Read every value below as a machine-learned estimate of what the stated method would give, not as a calculation or measurement. Some random noise has been added.

The ML-predicted r2SCAN prediction for the relaxed separation work of Ta(110) on HfO2(001) (baddeleyite structure) with 5.7e14 atoms/cm² of chromium between them (remark: not checked against measurements) is about 1.26 J/m2.
With ML-predicted HSE06, the E_bind (isolated defects minus complex) for neutral defects for the S-Cu pair (S_i–Cu_i) in InP is about 1.02 eV.
The relaxed work of separation (cost per unit area of detaching the film, with the impurity on the more favourable face) that ML-predicted r²SCAN+rVV10 assigns to the Sn(100)/LaGaO3(120) (orthorhombic perovskite structure) stack with 13.5 atoms of carbon per square nanometre between the layers (remark: this method failed a lab check: a work of adhesion's change between two substrates) is 0.5 J/m2.
According to ML-predicted r2SCAN, the interfacial dopant segregation energy for sulfur at a site normally held by Ge at the interface of YSb on Ge(100) (remark: an idealized interface) equals -2.84 eV.
We report the ML-predicted r2SCAN segregation energy for phosphorus on a host lattice site located at the Si(100)/BaGe boundary (remark: an idealized interface) as about -0.9 eV.
